Approximate values from a learned model for possibly hypothetical materials (not simulated directly)

With an ML model of the study of a defect (r2SCAN, against HSE06's band edges, with one trapped carrier's self-interaction removed), we obtain for Ta on Al's site in AlN (space group P63mc) (remark: further charges may be stable) an E_f(defect) at EF = (EV + EC)/2 for the most favorable chemical potentials of 1.82 eV. Calculations on the point defect Si_Al in silver aluminium sulfide (space group I-42d) (in the growth that favours it most) with ML-r2SCAN with HSE06 band edges (remark: further charges may be stable) yield a midgap formation energy of 0.51 eV. Calculations on KBaPb2Hf2TiTaS12 (space group P1) with ML-HSE06 yield a predicted band gap of 1.39 eV. With ML-r2SCAN, we obtain for PtGa2 on a GaN (10-10) substrate an interfacial energy of 1.44 J m-2. With ML-HSE06, we obtain for K3NdSb2O6 (space group P-3m1) an ε∞ of 3.23. Calculations on Si0.375Ge0.625/Zn0.5625Mg0.4375S0.8125Se0.1875 on In0.3125Ga0.6875As(110) with ML-HSE06 + SOC (remark: this method failed a lab check) yield a valence-band edge of Si0.375Ge0.625 above that of Zn0.5625Mg0.4375S0.8125Se0.1875 of 2.06 eV. With ML-r2SCAN+rVV10, we obtain for the (0001) surface of GeSe2 (space group P-3m1) (from the bulk band edges) an ionisation energy of 6.01 eV. With ML-r2SCAN, we obtain for a TiSb gate on a-HfO2, with 2 interfacial O atoms per nm² (remark: a learned potential made the glass) an unrelaxed work of adhesion of 2.44 J m-2. With ML-r2SCAN, we obtain for a-SiO2/(V,Mg)Ox/a-HfO2 (V:Mg = 50:50 in the interlayer) (remark: a learned potential made the glass; this method failed a lab check; the HfO2 is largely crystalline) a threshold voltage shift of -0.206 V. Calculations on Fe2Be17 intermetallic (space group R-3m) with ML-r2SCAN yield an E_form of -0.08 eV/atom. With an ML model of a learned potential, we obtain for glassy SiSrYOxNy (Si:Sr:Y = 78:18:4, O:N = 82:18) a ρ of 2.96 g cm⁻³. With ML-r2SCAN with HSE06's shift, we obtain for glassy Ge0.16Se0.74S0.1 (remark: a learned potential made the glass; this method failed a lab check) a predicted Tauc band gap of 1.72 eV. Calculations on a film of NbP (101) on ferroelectric orthorhombic ZrO2 (110) with ML-r2SCAN+rVV10 with HSE06 band edges (remark: this method failed a lab check) yield an n-type Schottky barrier height of 1.59 eV. Calculations on KAlO2 (space group R-3m) with ML-r2SCAN yield an ε∞ of 3.03. Calculations on glassy Sn0.45Ga0.27W0.28O2.145 with ML-r2SCAN+rVV10 (remark: a learned potential made the glass) yield a ρ of 6.15 g cm⁻³. With ML-r2SCAN, we obtain for NaY3Si2O8F2 (space group P3m1) an effective mass of electrons of 0.64 m_0. With ML-HSE06, we obtain for the (2-1-11) face of K2Sr2Si2O7 (space group P-31m) (from the bulk band edges) an ionisation energy of 5.72 eV. Calculations on glassy HfAlOxNy (Hf:Al = 51:49, O:N = 65:35) with ML-r2SCAN (remark: a learned potential made the glass) yield a static relative permittivity εr of 16.4. Calculations on ThLaGa4 intermetallic (space group I-4m2) with ML-r2SCAN yield a ρ(300 K) of 42.5 μΩ-cm. Calculations on the Zn0.375Cd0.3125Mg0.3125Se/In0.8125Al0.1875As0.625Sb0.375 heterojunction (substrate: GaAs(110)) with ML-HSE06 + SOC (remark: this method failed a lab check) yield a conduction-band edge of In0.8125Al0.1875As0.625Sb0.375 above that of Zn0.375Cd0.3125Mg0.3125Se of -0.32 eV. Calculations on YPt2 on Si(110), with segregated Ge with ML-r2SCAN yield an interfacial energy of 0.09 J m-2. Calculations on the strontium lanthanum cobalt oxide SrLa2CoO6 (space group P3) with ML-r2SCAN+U yield an effective mass of electrons of 15.2 m_0. Calculations on the palladium indium silicide Pd9InSi2 (space group P4/mmm) with ML-r2SCAN yield a bare plasma frequency ωpl of 3.55 eV. Calculations on the In0.125Ga0.875As0.25Sb0.75/In0.1875Al0.8125As0.4375Sb0.5625 heterojunction (substrate: In0.25Al0.75Sb(110)) with ML-HSE06 + SOC (remark: this method failed a lab check) yield a conduction-band edge of In0.1875Al0.8125As0.4375Sb0.5625 above that of In0.125Ga0.875As0.25Sb0.75 of 0.72 eV.